Estimates, from a fitted model

# ML-estimated energy gap [eV]; ML-estimated Debye temperature [K]; ML-estimated ε_0
ZnMg5Cl6 is 3.22 313 8
Na0.2DyTl0.8Te2 is 1.08 154 22
Na3Li0.9K0.1P2O7 is 6.90 483 6.7
CsIn0.96Ga0.04Sn2Se6 is 1.91 156 12
YbSI is 2.46 157 9
K2TiSeO6 is 3.07 458 18
ZnTe0.9Se0.1 is 2.18 229 10
Ba6Al2SnSe11 is 2.17 194 12